Rough figures, taken from calculations and perturbed at random

4H-SiC (P63mc), Cl on C's site next to interstitial O; approximate HSE06; binding energy evaluated at the conduction band's bottom: 1.56 eV
monoclinic HfO2, Zr_Hf substitutional defect paired with a vacancy on the O sublattice at nearest-neighbour distance; approximate HSE06; pair binding energy at total charge -1: 0.42 eV
beta-Ga2O3 (C2/m), Sn on Ga's site next to Zn on Ga's site; approximate HSE06; binding energy (positive if they attract) (Sn_Ga(+1) + Zn_Ga(0) → Sn_Ga–Zn_Ga(+1)): -0.1 eV
wurtzite GaN, B on Ga's site next to interstitial Ga; approximate HSE06 (remark: B_Ga–Ga_i(+3) has rearranged away from the named sites); energy gain upon B_Ga(0) + Ga_i(+3) → B_Ga–Ga_i(+3): 3.43 eV
zinc-blende InP (F-43m), S replacing a P atom paired with Se substituting for P; approximate HSE06; binding energy (positive if they attract) (between neutral defects): -0.73 eV
rhombohedral LaAlO3, vacant La site and an interstitial H atom side by side; approximate HSE06 (remark: the host may rearrange around v_La–H_i(+2); a lower state of v_La–H_i(+2) may be missing); binding energy of the +2 complex: 1.45 eV
tetragonal GeO2, As_Ge-V_O pair; approximate HSE06; charge-neutral pair binding energy: 1.53 eV
litharge-type SnO, nearest-neighbor pair of substitutional nitrogen on the oxygen sublattice and a N_O substitution; approximate HSE06; energy lowering upon pairing, N_O(-1) + N_O(-1) → N_O–N_O(-2): -0.22 eV